| Crystal | Symmetry | System | Functional | Remark | Result |
|---|---|---|---|---|---|
| YBiO3 | R3c | interstitial H, in the growth that favours it most | ML-r2SCAN with HSE06 band edges | further charges may be stable | formation energy for EF in the middle of the band gap 0.70 eV |
| Zr–Sc–La–O–N glass (14.6 at.% Zr, 12.3 at.% Sc, 11.5 at.% La, 55.5 at.% O and 6.2 at.% N) | - | - | ML-r2SCAN with HSE06's shift | a learned potential made the glass; this method failed a lab check | predicted Tauc-plot optical bandgap 3.95 eV |
| Ag3Zr on amorphous SiO2 | - | - | ML-r²SCAN | a learned potential made the glass; this method failed a lab check | EWF 3.89 eV |
| W18.5La10.4O71.1 glass | - | - | ML-r²SCAN | a learned potential made the glass | DC dielectric constant 13.2 |